Surrogate-model predictions

wurtzite GaN (space group P63mc), first-neighbour pair formed by a single C interstitial and interstitial H | surrogate HSE06 | binding energy (attraction positive) for C_i(-1) + H_i(+1) → C_i–H_i(0) 2.42 eV
quartz (SiO2) (space group P3221), Ag on Si's site next to Zr on Si's site | ML-estimated HSE06 | binding energy (positive if they attract) (Fermi level at mid-gap) 0.4 eV
zinc-blende GaAs (space group F-43m), complex of Hf in place of one Ga atom and Mn in place of one Ga atom | surrogate HSE06 | binding energy in the neutral charge state 1.4 eV
4H-SiC, substitutional Mg on the Si sublattice paired with an extra, interstitial Co atom | estimated HSE06 | charge-neutral pair binding energy 3.98 eV
diamond, nearest-neighbour configuration of Te on the C sublattice and substitutional F on the C site | surrogate HSE06 | charge-conserving binding energy for F_C(0) + Te_C(0) → F_C–Te_C(0) 6.71 eV
BN (space group F-43m), nearest-neighbor pair of Sc at a B site and Sc replacing a B atom | estimated HSE06 | binding energy (Fermi level at the conduction band's bottom) -0.08 eV
rutile GeO2, Cl on O's site next to interstitial F | ML-predicted HSE06 | pair binding energy at total charge +2 0.05 eV
alpha-Al2O3 (space group R-3c), I_O-Mn_Al pair | estimated HSE06 | binding energy (Fermi level at mid-gap) 1.09 eV
wurtzite AlN (space group P63mc), nearest-neighbor pair of Ga on the Al site and Fe substituting for Al | surrogate HSE06 | equilibrium binding energy at mid-gap -0.02 eV
Hf0.5Zr0.5O2 in hafnia's polar orthorhombic form, with Hf and Zr in alternate (001) planes, Li replacing a Zr atom paired with W replacing a Hf atom | surrogate HSE06 | pair binding energy at total charge -2 0.82 eV
beta-Si3N4, complex of a single Y atom replacing Si and Al at a site normally held by Si at nearest-neighbour separation | ML-estimated HSE06 | binding energy for Al_Si(0) + Y_Si(+1) → Al_Si–Y_Si(+1) 0.51 eV
diamond-cubic Ge, 1NN complex of an interstitial Cr atom with Si on the Ge sublattice | ML-predicted HSE06 | binding energy (attraction positive) for Si_Ge(0) + Cr_i(+2) → Si_Ge–Cr_i(+2) 0.02 eV
rutile SnO2 (space group P42/mnm), Mg atom occupying a Sn site next to a F_i interstitial | ML-predicted HSE06 | binding energy (positive if they attract) (Fermi level at the valence band's top) 0.88 eV
β-Ga2O3, Cl occupying one O site paired with Li occupying one Ga site at nearest-neighbour distance | estimated HSE06 | binding energy for Cl_O(+1) + Li_Ga(0) → Cl_O–Li_Ga(+1) 1.2 eV
HfO2 (space group Pca21), N on O's site next to P on O's site | ML-estimated HSE06 | complex binding energy, N_O(-1) + P_O(+1) → N_O–P_O(0) 1.33 eV
crystalline InGaZnO4, with Ga and Zn ordered in rows, complex of Be in place of one Ga atom and La substituting for Zn | ML-predicted HSE06 | complex binding energy with E_F at mid-gap 0.72 eV